Values estimated by a neural network for materials that may not exist.

[ML-r2SCAN meta-GGA] orthorhombic CaScAlS₄ (Pnma, no. 62): heat of formation = -1.94 eV atom⁻¹
[ML-r2SCAN with HSE06 band edges] monoclinic Ba₂Y₂O₅ (C2/m, no. 12), nitrogen incorporated on the oxygen sublattice (NO) (remark: further charges may be stable): (+/0) defect level above the top of the valence band = 1.15 eV
[ML-HSE06 hybrid DFT] tetragonal Cs₃MnF₇(100) (P4/mbm, no. 127), from the bulk band edges: VBM depth below vacuum = 7.18 eV
[ML-r2SCAN+rVV10] cubic Si(111)/trigonal SnS₂(0001) stack (remark: this method failed a lab check): work of interfacial separation = 1.68 J/m2
[ML-r2SCAN meta-GGA] cubic Mn (Pm-3n, no. 223), dilute solid solution of indium: enthalpy of solution from the pure element = 0.21 eV
[ML-r2SCAN meta-GGA] Y4Fe5Co18As13 (F-43m): bulk modulus K = 148 GPa
[ML-HSE06 + SOC] AlAs₀.₈₁₂₅Sb₀.₁₈₇₅/Si₀.₂₅Ge₀.₇₁₈₇₅Sn₀.₀₃₁₂₅ interface on GaAs(001) (remark: this method failed a lab check): VBM of the first layer relative to the second layer = -0.67 eV
[ML-r2SCAN meta-GGA] tetragonal Pd₂PtAgB (P4/mmm, no. 123): G = 53 GPa
[ML-r2SCAN meta-GGA] tetragonal RuPd₂Al₇(110) (P4/mnc, no. 128): work function Φ = 4.19 eV
[ML-r2SCAN meta-GGA] orthorhombic MgZn₂Te₃ (Cmc2₁, no. 36): predicted band-gap energy = 2.26 eV
[ML-r2SCAN meta-GGA] monoclinic Tl₃AgCr₄O₁₄ (C2/c, no. 15): heat of formation = -1.60 eV atom⁻¹
[ML-r2SCAN meta-GGA] glassy SiLaON (33.6 at.% Si, 2.5 at.% La, 49.8 at.% O and 14.1 at.% N) (remark: a learned potential made the glass): energy of formation per atom = -2.48 eV atom⁻¹
[ML-r2SCAN+rVV10] glassy Si-Ge-Se (35 at.% Ge and 29 at.% Se, balance Si) (remark: a learned potential made the glass): Young's modulus = 62 GPa
[ML-r2SCAN meta-GGA] tetragonal Fe₃Os₂Sb₂(001) (I4/mmm, no. 139): γ_surf = 0.11 J/m2
[ML-r2SCAN+rVV10] C4H10Cl2N2NiO2 (P21/c): CBM effective mass = 28 m_e
[an ML model of a learned potential] amorphous Si98Y2 oxynitride with 10% N: specific mass = 2.36 g/cm³
[ML-r2SCAN on a learned potential's paths] orthorhombic La₄GaN₂ (Cmcm, no. 63), lanthanum hopping between interstitial positions, path: the easiest: Em = 0.46 eV
[ML-r2SCAN with HSE06 band edges] MoNi3 on InGaAs2(001) (remark: this method failed a lab check): barrier height ΦBn = 0.00 eV
[ML-r2SCAN with HSE06 band edges] monoclinic LaTaO₄ (C2/c, no. 15), lanthanum self-interstitial (Laᵢ), at the allowed chemical potentials that minimize its formation energy (remark: further charges may be stable): defect formation energy E^f for a mid-gap Fermi level = 2.46 eV
[ML-r2SCAN with HSE06 band edges] NiZn on AlSb(110) (remark: this method failed a lab check): barrier height ΦBn = 0.89 eV
[ML-r2SCAN meta-GGA] monoclinic CsNaThO₃ (P2₁/m, no. 11): ε_inf = 3.26
[ML-r2SCAN+rVV10] glassy aluminum lead oxide (Pb/(Al+Pb) = 0.38) (remark: a learned potential made the glass): Young's modulus = 63 GPa
[ML-r2SCAN+rVV10] BN(0001) (layered boron nitride type) covered by Re(0001) (remark: this method failed a lab check): work of separation (WoS) = 0.62 J/m2
[ML-r2SCAN+rVV10] glassy aluminum lanthanum titanium oxide (Al₀.₈₇La₀.₁₁Ti₀.₀₂O₁.₅₁) (remark: a learned potential made the glass): gravimetric density = 3.66 g/cm³